Approximate values: calculated results with some random noise added.

For Fe substituting for Al or Ga at the Al0.25Ga0.75As/GaAs(001) interface (1.56 x 10^14 cm^-2), the approximate r²SCAN energy relative to the main interface site (in place of Al, in the second atomic layer of Al0.25Ga0.75As) is 0.0 eV.
Checked the approximate HSE metastable transition level below conduction band (+2/+1) for Be at the In position next to a vacant P site in zincblende InP and got 0.53 eV.
Modelling the As-for-Si substitution at plane 1, site 1 (4-fold coordinated by Si) in a-Pt0.50Si0.50-on-Si contact sample 1 with approximate HSE06 (VASP, unrelaxed, k points: 4), one finds that the shift of the electron barrier is -0.30 eV.
Using approximate r²SCAN, we find that the segregation energy (from the interior of Ge) for the Na interstitial at the interface between the Ge layer and the underlying Si0.25Ge0.75(001) (0.79 x 10^14 cm^-2) (remark: the alloy is an ordered stand-in) is 0.0 eV.
The approximate r²SCAN prediction for the lowest energy found relative to the nearest pair (charge +1, 4.98 Å apart) of C at the O position next to W at the In position in bixbyite In2O3 (remark: a level of C_O–W_In may be missing) is about 1.99 eV.
